A fitted model's guesses for materials that may not exist (not first-principles results):

formula; space group; theory; result
magnesium hafnate(0001) slab; R-3, #148; an ML model of the study of adsorption in HSE06+D4 (starting from r²SCAN's structures); ΔE_F* (HSE06+D4) 2.08 eV
O5TaV(110) slab; C2/c, #15; ML-RPBE; RPBE adsorption energy of OH 1.90 eV